Formula & Symmetry & System & Method & Remark & Result \\
\hline
Al2Pd8Sc & No. 71 & - & ML-r2SCAN & - & K_0 158 GPa \\
Fe6V9Ti2Sc4 & No. 12 & - & ML-r2SCAN & - & shear elastic modulus 55 GPa \\
1T-TaSe2 contact to monolayer zirconium trisulfide & - & - & ML-r2SCAN+rVV10 with HSE06 band edges & this method failed a lab check & electron Schottky barrier 0.42 eV \\
Er2CaO4 & No. 227 & interstitial Ca (Ca(i)) & ML-HSE06 & further charges may be stable; 4f levels left out & trap level E_t − E_v (+1/0) 5.40 eV \\
arsenic(0001) contact to monolayer platinum ditelluride & - & - & ML-r2SCAN+rVV10 with HSE06 band edges & this method failed a lab check & electron Schottky barrier 0.44 eV \\
Li(110) on LiF(110) (rock salt structure) & - & - & ML-r2SCAN+rVV10 with HSE06 band edges & - & electron Schottky barrier 3.72 eV \\
rhenium(0001)/beryllium oxide (10−10) stack & - & - & ML-r2SCAN+rVV10 with HSE06 band edges & - & electron Schottky barrier 5.35 eV \\
rhodium monotelluride–InGaAs2(001) interface & - & - & ML-r2SCAN & - & specific interfacial energy 0.52 J/m^2 \\
La8Al9Si3Ru3 & No. 216 & - & ML-r2SCAN & - & ω_p 1.41 eV \\
Nb2FePb2O8 & No. 15 & - & ML-r2SCAN+U & - & hole effective mass 21.1 m0 \\
amorphous GeSbSeS (atomic ratio Ge:Sb:Se:S = 35:12:22:31) & - & - & ML-r2SCAN & a learned potential made the glass & static dielectric constant ε_0 17.0 \\
two-layer ScTe2 & - & - & ML-r2SCAN+rVV10 & this method failed a lab check & work of adhesion (W_ad) 0.349 J/m^2 \\
In2Rb3Te4 & No. 2 & (-122) slab & ML-r2SCAN & - & γ_surf 0.18 J/m^2 \\
PbNi3Fe8Zr3Hf & No. 123 & - & ML-r2SCAN & - & shear elastic modulus 53 GPa \\
ruthenium dioxide (110) contact to monolayer gallium selenide & - & - & ML-r2SCAN+rVV10 & - & unrelaxed separation energy per unit area 0.35 J/m^2 \\
amorphous Al17.4La14.7Si4.3Ti2.3O61.3 & - & - & ML-HSE06 & a learned potential made the glass & predicted E_g (with band tails) 5.05 eV \\